Properties predicted by machine learning for real and hypothetical materials (not simulated directly)

HfBe in Cmcm, No. 63 by ML-PBEsol+SOC => electron-phonon resistivity at 300 K 37.2 μΩ·cm
Zr in P6₃/mmc, No. 194, dilute solid solution of gold by ML-r²SCAN => E_sol relative to the pure solute element -0.70 eV
melt-quenched amorphous TaMgSiAlOx (Ta:Mg:Si:Al = 29:26:23:22) by an ML model of a learned potential => density 4.50 g/cc
a-W–Ta–B (95 at.% W, 4 at.% Ta and 1 at.% B) by ML-r²SCAN (remark: a learned potential made the glass) => density 16.65 g/cc
Ba₂GeP₂ in P2₁/c, No. 14 by ML-r2SCAN+rVV10 => effective mass of electrons 0.61 m₀
Ba2LaCu2NbO8 in I4/mcm, neutral Ba vacancy, Ba-rich by ML-r²SCAN => formation enthalpy 7.86 eV
PmSiO3 in P-31m, (11-20) surface by ML-r²SCAN (remark: 4f levels left out) => E_vac − E_VBM 5.27 eV
Li2CdZrF8 in I-4 by ML-r²SCAN => effective mass of electrons 9.7 m₀
Nb4N5 on Si(111), with segregated Ti by ML-r2SCAN with HSE06 band edges (remark: this method failed a lab check) => Schottky barrier Φn 0.40 eV
SrNi₆P₂ in P4/mmm, No. 123 by ML-r²SCAN => plasma frequency ωp 3.39 eV
CuTaO3/NaTaO3 on La0.5Y0.5Al0.5Sc0.5O3(001) by an ML model of a dielectric-dependent hybrid+SOC (remark: this method failed a lab check) => conduction-band edge of the second layer above that of the first layer -0.02 eV
Mg₃TeSe₂ in Cc, No. 9, barium-on-tellurium substitution by ML-HSE (remark: further charges may be stable) => trap level Et − Ev (+/0) 2.37 eV